Estimates for ideal, clean interfaces

Compound  Theory  Remark  Work of separation [J/m²]
AgLaOS(102) [P4/nmm] grown on Gd3BiO3(100) [C2/m]  surrogate r2SCAN+rVV10  -  1.4
CoAl(110) on La2O3(0001) (A-type sesquioxide structure)  surrogate r2SCAN+rVV10  this method failed a lab check: a work of adhesion's change between two substrates  1.05